ML-r2SCAN+rVV10 gives monoclinic CaCdSe2 in Cm (temperature: 300 K) a four phonon percent of heat carrying phonons scattering of 20.